Compound, Symmetry, System, Functional, Result
BaLa2Al3Co3, #2, -, ML-r²SCAN, magnetic energy difference ΔE = E_other − E_FM (lowest-energy other order) -12 meV per magnetic atom
La4N2O3, Pnnm, -, ML-r²SCAN + SOC, magnitude of the valence-band spin splitting 0.00 meV
Cs3Na2IrO6, #12, -, ML-r²SCAN, magnon band width 72 meV
ZnSeAlP, Cc, -, ML-r²SCAN, largest longitudinal component of the piezoelectric stress tensor in any direction 0.09 C/m²
BiFe3Cr4O12, #204, absolute temperature 300 K, ML-r²SCAN+U, percentage share of four-phonon interactions in the scattering of heat-conducting phonons 9.7
Nb16Cd7BeGe8S32, Cm, -, ML-r²SCANh, density ρ 5.19 g/cc
Hf2Nb3Ni2B4Rh, Pmma, -, ML-r²SCAN, (ρλ)_max (worst transport axis) 35.8 ×10⁻¹⁶ Ω m²
ScCu9Si4, I4/mcm, -, ML-r²SCAN, Debye sound velocity v_D 3.34 km/s